Estimates, from a fitted model

For each compound: ML-estimated linear coefficient of thermal expansion [10⁻⁶/K]; ML-estimated incompressibility [GPa]; ML-estimated thermal conductivity [W/m·K]
Mg3Gd3P5 is 11 67 2.49
Hf2SiBr is 12 79 15.5
CaCu3Ti3.8Fe0.2O12 [Im-3] is 9 215 3.24
FeAu0.93Rh0.07 is 15 155 24.6
K3NaBe2F8 is 28 34.4 1.95
Na0.98Fe0.57Co0.43O2 is 9 139 6.9
HgY2O4 is 9 124 3.20
Co5Sb2 [C2] is 15 126 9.1
Ir3Ni3Al2O12 is 7.4 224 6.2
Fe0.9Cr0.1Mn1.6Co0.3O4 is 9 164 4.54
Ca1.9Sr0.1MnWO6 is 10 144 2.38
CsSb2S6 is 21 17.4 1.06
Mn0.97Mg0.0196Cu0.0004Ca0.01SiO3 is 10 105 2.85
Pt0.5Pd0.5S2 is 7.0 47.0 45.1
CuSrGe is 17 57 20.5
Hf0.4B1.97Ti0.6 is 6.2 250 96
CrAs2O6 is 7.6 70 6.7
Ag0.96Sn0.04 is 20 101 154
CaTi2Zn2O7 [Cmc21] is 11 156 1.52
Mn0.68Zn0.32O [Fm-3m] is 12 155 4.59
Sr0.98La0.02CuSb is 16 54 2.94
NaH3TeO5 is 23 42.8 1.73
WCu is 8 231 56
Co0.03Gd1.97O3 is 9 134 4.26
CoP6 is 8 112 12.1
GaTl0.99K0.01O2 is 11 64 2.37
Pt0.8Ir0.2 is 8 281 45.6
Al0.902Ga0.1Fe0.003HO2 is 9 139 6.8
Ni3Li4S6 is 18 51 3.17
Nd2EuO4 is 11 111 2.22
Ir0.21Rh0.79 [P6_3/mmc] is 7.9 285 124
MgSb2S4 [P4_2/mbc] is 14 28.5 1.42